Every entry in this file is a machine-learned estimate of what the listed functional would return, not a calculated or measured result. Some random noise has been added.

The binding energy E<sub>b</sub> (positive means attraction) for neutral pair from neutral constituents for interstitial Fe next to interstitial Ni in HfSiO4 (I41/amd), according to ML-estimated HSE06, is about 0.6 eV.
Question: For V_Ge-Mo_Ge in rutile GeO2, what is the pair binding energy for neutral pair from neutral constituents (energy cost of separating the pair) in ML-estimated HSE06? Answer: about 3.2 eV.
According to ML-estimated HSE06, the E_bind (energy released on pairing) for neutral defects for a nearest-neighbor Co_Al–Au_Al pair in 2H-AlN equals 1.30 eV.
ML-estimated r²SCAN predicts the interfacial work of separation (both surfaces relaxed, impurity retained by the one that binds it more strongly) for Zr(0001) on TiSi(110) (FeB structure) with Zr at 1/2 monolayer coverage trapped beneath the film (remark: not checked against measurements) to be 3.36 J/m^2.
The ML-estimated HSE06 data give the interstitial trapping energy (energy before capture minus energy after, neutral charge states throughout) for interstitial Sc trapped by the Ga3V complex in Si as about 2.2 eV.
For the E_bind for neutral defects (positive means attraction) of an Al–Li defect pair (AlW–LiW) in tungstenite (WS2) (P6_3/mmc), ML-estimated HSE06 yields 0.8 eV.
As for interstitial Au bound to a vacancy whose nearest neighbours include two P in diamond cubic Si (Fd-3m) (remark: all defects neutral), the binding energy of the added interstitial with ML-estimated HSE06 comes out at 4.7 eV.
The short answer is that the ML-estimated HSE06 binding energy (positive if they attract) (between neutral defects) for the $\mathrm{V_{O}}$-$\mathrm{W_{Al}}$ complex in theta-alumina is 1.2 eV.
If ML-estimated HSE06 is used for Br on O's site next to Ti on Be's site in wurtzite BeO (P63mc), the resulting binding energy of the complex (neutral defects, positive means attraction) is -1.0 eV.
Next is NiAl(110)/MoC(101̄0) (tungsten carbide structure) with 0.58 ML of N between film and substrate (remark: not checked against measurements), where ML-estimated r²SCAN puts the relaxed separation work at about 2.35 J/m^2.
With the ML-estimated HSE06 functional, the binding energy (positive if they attract) (between neutral defects) for the $\mathrm{Re_{Ge}}$–$\mathrm{Mn_{Ge}}$ pair in α-Ge works out to 2.2 eV.
The ML-estimated HSE06 prediction for the binding energy (positive if they attract) (between neutral defects) of S on Ge's site next to interstitial Zr in diamond-cubic Ge (Fd-3m) is 2.3 eV.
Property: binding energy (positive if they attract) (between neutral defects); system: the complex formed by ruthenium at an interstitial site and niobium incorporated on the germanium sublattice in zinc-blende Si$_{0.5}$Ge$_{0.5}$ (an ordered alloy); ML-estimated HSE06 value: about 1.9 eV.
The entry for interstitial Nb bound to a vacancy decorated with four In on adjacent substitutional sites in diamond cubic Si (Fd-3m) records the ML-estimated HSE06 sequential binding energy (energy with which the preformed neutral cluster holds one further neutral interstitial) as 1.0 eV.
Checked the ML-estimated HSE06 pair binding energy (positive = bound) for neutral pair from neutral constituents for the germanium–tungsten complex (GeSi–WSi) in 4H-SiC and got 0.60 eV.
